Estimates for ideal, clean interfaces

NbSb2(20-1) [C2/m]/BaSnF6(10-10) [R-3] was studied in ML-estimated r²SCAN+rVV10 (remark: this method failed a lab check: work of separation), where its interface separation energy equals 0.3 J m-2.
Pm-3m ScAl3(111) on Fm-3m CaSe(100) was studied in ML-estimated r²SCAN+rVV10 (remark: this method failed a lab check: work of separation), where its interface separation energy equals 0.6 J m-2.
Within ML-estimated r²SCAN+rVV10, Y3Ge4(001) [Cmcm]/TlInSe2(100) [I4/mcm] (remark: this method failed a lab check: work of separation) is found to have an interface separation energy of 0.9 J m-2.
Within ML-estimated r²SCAN+rVV10, SrAg5(0001) [P6/mmm]/WSe2(0001) [P63/mmc] (remark: this method failed a lab check: work of separation) is found to have an interface separation energy of 0.8 J m-2.